These calculated values have been blurred a little, so none is exact

{"formula": "InGaZnO4", "sg": "P2/m", "case": "Ga-on-Zn antisite defect adjacent to a Si substitutional on Ga, an ordered alloy", "xc": "approximate HSE06 hybrid DFT", "association energy (neutral defects, isolated defects minus complex) [eV]": -0.31}
{"formula": "alpha-quartz SiO2", "case": "O vacancy adjacent to the Si vacancy", "xc": "approximate HSE06 hybrid DFT", "acceptor ionization energy (0/-1) [eV]": 3.39}
{"formula": "Ga2O3", "sg": "C2/m", "case": "interstitial Mo (Mo_i) diffusion, β-phase, q=+2, unpaired electrons: 2", "xc": "approximate HSE06 hybrid DFT", "remark": "In r2SCAN a form with the displaced host atom further from the guest, or the host further rearranged, lies up to 0.3 eV below the lowest compact form", "[0 1 0] migration barrier [eV]": 1.24}
{"formula": "wurtzite GaN", "case": "N vacancy", "xc": "approximate HSE06 hybrid DFT", "remark": "at or just beyond a band edge in HSE06", "E_c − ε(0/-1) [eV]": -0.25}
{"formula": "diamond cubic Si", "sg": "Fd-3m", "case": "Al on Si's site next to Te on Si's site", "xc": "approximate HSE06 hybrid DFT", "association energy (Al_Si (q = -1) + Te_Si (q = +1) -> (Al_Si-Te_Si) (q = 0), isolated defects minus complex) [eV]": 1.06}
{"formula": "α-Al2O3", "sg": "R-3c", "case": "La substitutional on Al adjacent to a Ti substitutional on Al", "xc": "approximate HSE06 hybrid DFT", "association energy (La_Al (q = 0) + Ti_Al (q = -1) + e⁻ -> (La_Al-Ti_Al) (q = -2), isolated defects minus complex) [eV]": 0.29}
{"formula": "wurtzite AlN", "sg": "P63mc", "case": "C on N's site next to Sc on Al's site", "xc": "approximate HSE06 hybrid DFT", "ε(+3/0) − E_v [eV]": -0.09}
{"formula": "CaF2", "sg": "Fm-3m", "case": "interstitial Co (Co_i) diffusion, fluorite-type, q=+2, unpaired electrons: 3", "xc": "approximate r2SCAN meta-GGA", "remark": "By the program's test, r2SCAN's top is a crossing of two electronic states, and not a smooth saddle", "three-dimensional migration energy [eV]": 2.54}